K2BaGeAs2Pt10 (Cm) by ML-r2SCAN meta-GGA → plasma frequency 2.87 eV
Sr2IrPd3Ge4 (P-4m2) by ML-r2SCAN meta-GGA → plasma frequency 4.40 eV
Sc4PtAu3 (P4/mmm) by ML-r2SCAN meta-GGA → plasma frequency 5.69 eV
SrCr2P2 (I4/mmm) by ML-r2SCAN meta-GGA → plasma frequency 3.24 eV
ScZr3 (P63/mmc) by ML-r²SCAN, from the Fermi surface → direction-averaged plasma frequency 3.15 eV
AlV7Cu7Ge8 (C2/m) by ML-r²SCAN, from the Fermi surface → direction-averaged plasma frequency 1.72 eV
RhGa6 (C2/c) by ML-r2SCAN meta-GGA → plasma frequency 4.72 eV
La4Nb2Al13Co2Au (P2) by ML-r2SCAN meta-GGA → plasma frequency 2.03 eV
MoMn3AlAs4 (P3m1) by ML-r²SCAN+rVV10 → plasma frequency 2.34 eV
SrCa3Ru4O12 (Pm) by ML-r2SCAN meta-GGA → plasma frequency 2.35 eV
Y2InGa12Ag (P4/mmm) by ML-r2SCAN meta-GGA → plasma frequency 5.49 eV
NiMnPO6 (P-31c) by ML-r²SCAN+U → plasma frequency 1.38 eV
Zr8Zn12In7Rh13 (C2/m) by ML-r2SCAN meta-GGA → plasma frequency 2.53 eV
YNbAl4 (F-43m) by ML-r2SCAN meta-GGA → plasma frequency 1.05 eV
YSc4Ni5 (P4/mmm) by ML-r2SCAN meta-GGA → plasma frequency 5.45 eV
ScNbP2 (R3m) by ML-r2SCAN meta-GGA → plasma frequency 1.07 eV